Machine-learning estimates, not calculations

ML-predicted r2SCAN+rVV10 gives Pm-3m ScPt3(100) on I-42d AgInTe2(001) (remark: this method failed a lab check: work of separation) a work of interfacial separation of 2.33 J m-2.
ML-predicted r2SCAN+rVV10 predicts that Pm-3m TaIr3(100) on Pm-3m YZn(110) has a work of interfacial separation of 4.51 J m-2.
ML-predicted r2SCAN+rVV10 predicts that I-42m Cu2CdSnTe4(001) on I4/mmm BaO2(001) has a work of interfacial separation of 0.38 J m-2.
ML-predicted r2SCAN+rVV10 gives P-3m1 Ti2O(10-10) on Cmcm ScGe(111) a work of interfacial separation of 3.27 J m-2.
ML-predicted r2SCAN+rVV10 predicts that Sb (0001) deposited on ZnF2 (100) (remark: this method failed a lab check: work of separation) has a work of interfacial separation of 0.31 J m-2.
ML-predicted r2SCAN+rVV10 gives K (110) bonded to ε-TaN-type TaN (11−20) (remark: this method has passed no lab check, and failed one on pairs that react) a work of separation (WoS) of 1.09 J m-2.
ML-predicted r2SCAN+rVV10 predicts that Cmcm LaRh(010) on R3m KBrO3(11-20) (remark: this method failed a lab check: work of separation) has a work of interfacial separation of 1.83 J m-2.
ML-predicted r2SCAN+rVV10 gives ZrTe3 (001) deposited on Ti2AlN (0001) a work of interfacial separation of 2.42 J m-2.
ML-predicted r2SCAN+rVV10 gives SrHg (110) deposited on In (001) a work of interfacial separation of 1.35 J m-2.
ML-predicted r2SCAN+rVV10 gives NbAs (001) deposited on AgScSe2 (10-10) (remark: this method failed a lab check: work of separation) a work of interfacial separation of 2.43 J m-2.
ML-predicted r2SCAN+rVV10 predicts that P-3m1 Ti2O(0001) on R-3m RbPrSe2(10-11) (remark: this method failed a lab check: work of separation) has a work of interfacial separation of 1.27 J m-2.
ML-predicted r2SCAN+rVV10 gives Ac (100) deposited on IrO2 (110) a work of interfacial separation of 4.42 J m-2.